These calculated values have been blurred a little, so none is exact

approximate hybrid DFT (HSE06) gives a Bi_Ge-Va_Ge pair in Ge a binding energy (Bi_Ge^1+ + Va_Ge^4- ⇌ (Bi_Ge-Va_Ge)^3-, energy cost of separating the pair) of 2.22 eV.